At the ML-r²SCAN level, aluminum containing dissolved lithium at 450 kelvin shows a free energy of segregation to grain boundaries of -0.23 eV.

At the ML-GW (G0W0@r²SCAN) level, Lu2SiO5 (lutetium oxyorthosilicate) (C2/c) shows an estimated band gap of 7.23 eV.

At the ML-r²SCAN level, a HfGa2/CdS(000-1) Schottky contact shows an interface energy of -0.01 J/m².

At the ML-r²SCAN+rVV10 with HSE06 band edges level, Pnma Ir2Si(001) on Fm-3m CrN(100) (remark: this method failed a lab check) shows an electron barrier of 0.49 eV.

According to ML-HSE, oxygen on the arsenic site in As3Mg2PSi2 (C2) (remark: further charges may be stable) has a transition level above valence band (+1/0) of 0.86 eV.

According to ML-HSE06 + SOC, the InxGa1−xP (x = 0.125)/GaAs1−xPx (x = 0.75) interface, pseudomorphic on GaP(001) (remark: this method failed a lab check) has a hole barrier from the first layer into the second of -0.14 eV.

According to an ML model of a dielectric-dependent hybrid + SOC, the β-Al1.5In0.25Ga0.25O3/β-(AlxGa1−x)2O3 (x = 0.375) interface, pseudomorphic on β-Al0.25In0.25Ga1.5O3(−201) (remark: this method failed a lab check) has an electron barrier from the first layer into the second of -0.46 eV.

According to ML-GGA-PBEsol, BiSiSn2 (I-42d) has a shear modulus of 11.0 GPa.

At the ML-r²SCAN with hybrid band edges level, the a-Nd0.5Si0.5O0.39N0.91/GaSb heterojunction (remark: a learned potential made the glass; this method failed a lab check; 4f levels left out) shows an electron barrier of 1.77 eV.

At the ML-r²SCAN+rVV10 level, AlCaScZn (R3m) shows a bulk modulus of 51.6 GPa.

At the ML-HSE06 + SOC level, the GaAs/In0.4375Al0.5625As0.1875P0.8125 interface, pseudomorphic on InP(001) (remark: this method failed a lab check) shows a hole barrier from the first layer into the second of 0.66 eV.

According to ML-RPBE, the (1 0 0) face of Ag7In21Mg20 (P4mm) has a surface energy of 0.45 J/m².

According to ML-r²SCAN+rVV10, Pb(OH)Br (lead hydroxide bromide) (C2/m) has a bulk modulus of 30.7 GPa.

According to ML-r²SCAN, AgGaO2 (P63/mmc) (at 300 K) has an isotopically pure lattice thermal conductivity of 25.0 W/(m K).

At the ML-r²SCAN+rVV10 with HSE06 band edges level, P63/mmc InGaO3(11-20) on I4/mmm K2HgO2(001) shows a valence offset (film less substrate) of 0.20 eV.

According to ML-PBE0, N on O's site in Ga2O3 (C2/m) (remark: further charges may be stable) has a transition level above valence band (0/-1) of 3.43 eV.